Estimated by a model fitted to DFT

antiferrodistortive TiSrO3, complex formed by substitutional gallium on the titanium site and hydrogen at an interstitial site
functional: surrogate HSE
E_bind (energy released on pairing) for neutral pair from neutral constituents: 3.14 eV

AlN, complex formed by substitutional calcium on the aluminum site and substitutional manganese on the aluminum site
functional: ML-predicted HSE
remark: shallow levels aren't counted
(−/2−) defect level above the top of the valence band: 3.11 eV

zircon-type HfSiO4, complex formed by substitutional potassium on the silicon site and substitutional scandium on the silicon site
functional: ML-predicted HSE
E_bind (energy released on pairing) for K_Si (q = -1) + Sc_Si (q = -1) -> (K_Si-Sc_Si) (q = -2): 0.28 eV

InGaZnO4 (space group P2/m), S on O's site next to Ti on In's site, an ordered alloy
functional: ML-predicted HSE
E_bind (energy released on pairing) for S_O (q = 0) + Ti_In (q = +1) -> (S_O-Ti_In) (q = +1): -0.05 eV

SiC (space group No. 186), chromium hopping between interstitial positions, 4H, charge state +2
functional: ML-predicted r²SCAN
migration barrier: 3.25 eV

TiSi2 (space group No. 70), vacancy-assisted diffusion of substitutional tantalum on silicon sites, C54
functional: estimated r²SCAN
migration barrier: 1.63 eV

rutile TiO2, complex formed by a titanium monovacancy and copper at an interstitial site
functional: ML-predicted HSE
E_bind (energy released on pairing) for neutral pair from neutral constituents: 3.1 eV

baddeleyite-type HfO2, complex formed by substitutional indium on the hafnium site and the oxygen self-interstitial
functional: estimated HSE
E_bind (energy released on pairing) for In_Hf (q = -1) + O_i (q = +1) -> (In_Hf-O_i) (q = 0): 0.57 eV

AlAs, cobalt hopping between interstitial positions, charge state +1
functional: estimated r²SCAN
migration barrier: 0.61 eV

GaP, complex formed by substitutional magnesium on the gallium site and substitutional niobium on the gallium site
functional: ML-HSE
E_bind (energy released on pairing) for EF at midgap: 0.41 eV

ZrHfO4 (space group No. 7), complex formed by substitutional arsenic on the oxygen site and substitutional magnesium on the zirconium site, alloy with ordered site occupancy
functional: ML-estimated HSE
E_bind (energy released on pairing) for As_O (q = +5) + Mg_Zr (q = 0) -> (As_O-Mg_Zr) (q = +5): 4.13 eV

ZnO, complex formed by substitutional zirconium on the zinc site and carbon at an interstitial site
functional: estimated HSE
E_bind (energy released on pairing) for Zr_Zn (q = +2) + C_i (q = +2) -> (Zr_Zn-C_i) (q = +4): -1.81 eV

2H-WS2 (space group P63/mmc), Zn on W's site next to Zn on W's site
functional: ML-predicted HSE
E_bind (energy released on pairing) for Zn_W (q = 0) + Zn_W (q = 0) -> (Zn_W-Zn_W) (q = 0): 1.05 eV

α-Al2O3 (space group R-3c), Fe on Al's site next to interstitial F
functional: ML-predicted HSE
E_bind (energy released on pairing) for Fe_Al (q = +1) + F_i (q = +1) -> (Fe_Al-F_i) (q = +2): 0.01 eV

sinoite (Si2N2O), complex formed by substitutional manganese on the silicon site and antisite oxygen on the nitrogen sublattice
functional: surrogate HSE
remark: shallow levels aren't counted
(+/0) defect level above the top of the valence band: 1.38 eV

monoclinic ZrO2 (space group P21/c), As on O's site next to In on Zr's site
functional: ML-estimated HSE
E_bind (energy released on pairing) for As_O (q = +7) + In_Zr (q = -1) -> (As_O-In_Zr) (q = +6): 1.96 eV